We used a machine-learned model to estimate what the named method would give for every value below; these are not calculations or measurements. Some random noise has been added.

Note on NiSi2(111) (fluorite structure) coated with Ag(111), with 1.2e15 F atoms per square centimetre at the boundary (remark: not checked against measurements): work of separation (relaxed, with the impurity staying on whichever surface gives the lower energy) with ML-r2SCAN is 0.3 J/m².
If you need the relaxed work of separation (cost per unit area of detaching the film, with the impurity on the more favourable face) for Pt(111) deposited over an amount of P equivalent to 0.15 ML on GeO2(101) (rutile structure) (remark: not checked against measurements), ML-r2SCAN gives 0.6 J/m2.
Q: What is the ML-r2SCAN+rVV10 interfacial work of separation for a layer of TiN(001) on a substrate of VB(101) (CrB structure) with 5.9 atoms of N per square nanometre sandwiched between them (remark: this method has passed no lab check, and failed one on pairs that react)? A: about 3.2 J/m².
Q: What is the ML-HSE06 pairwise binding energy for α-Al2O3 with interstitial H sitting right next to Ru at an interstitial site (remark: all defects neutral)? A: 0.64 eV.
For As occupying one Te site and the Na interstitial in adjacent positions in the zinc-blende ZnTe lattice, ML-HSE06 gives the binding energy (neutral pair relative to its separate neutral parts, positive if bound) as 1.9 eV.
If ML-r2SCAN is used for an interface holding Ti at 5.5 atoms per nm² between NiAl(110) and TiO2-ended cubic perovskite-type SrTiO3(001) (remark: not checked against measurements), the resulting work of separation is about 2.08 J/m2.
In ML-r2SCAN, the relaxed separation work (lower of the values for leaving the impurity on the film or on the substrate) associated with an interface holding F at 0.89 monolayer coverage between Pb(111) and V-ended 211 MAX-type V2AlC(0001) (remark: not checked against measurements) is 0.4 J/m2.
With exchange and correlation described by ML-r2SCAN, the segregation energy per dopant atom for Ir on Ge(001) with an extra Cr atom between lattice sites at the interface (remark: an idealized interface) is -3.26 eV.
As for substitutional Ru on the Si site immediately neighbouring a single Ru atom replacing Si in SiGe (F-43m), the association energy (energy released on pairing, with all species neutral) with ML-HSE06 comes out at about 0.71 eV.
At the ML-HSE06 level, the pair binding energy for the S_N substitutional defect immediately neighbouring the Nb_i defect in GaN (P63mc) (remark: all defects neutral) is 0.5 eV.
In ML-r2SCAN, the best-site segregation energy associated with substitutional C on the Si site at the interface that Si(110) forms with Ca (remark: an idealized interface) is -1.5 eV.
The ML-HSE06 functional places the interstitial-to-cluster binding energy for the complex formed when interstitial Li joins a vacancy decorated with one Sn on adjacent substitutional sites in Si (remark: all defects neutral) at about 1.6 eV.
Property: interfacial segregation energy (energy at the preferred interface site, taking the semiconductor interior as zero); system: an interface between amorphous SiO2 and Si(001) containing interstitial Sc (remark: an idealized interface; a learned potential made the glass); ML-r2SCAN value: -2.15 eV.
At the ML-r2SCAN level, the energy of segregation (dopant at the optimal interface site minus dopant in the semiconductor) for the Mn interstitial where V (bcc) meets SiGe(110) (remark: an idealized interface) is about -3.1 eV.
